Surrogate-model predictions for real and hypothetical materials (not calculations):

Calculations on Ag2MgSnS4 (space group Pm) with ML-r²SCAN, averaged at 300 K, over all directions yield a mean hole mass of 0.79 mₑ.
With ML-r²SCAN+U, we obtain for Nb4Ni3N2O18 (space group R3) a hole mass of 10.0 m_e.